Output of a DFT surrogate (not first-principles results):

Calculations on BiInP2S6 in R3 with ML-G0W0 with spin-orbit coupling yield an estimated E_g of 2.30 eV.
With ML-HSE06, we obtain for SrSc3InSe3S6 in P-1 an estimated E_g of 1.84 eV.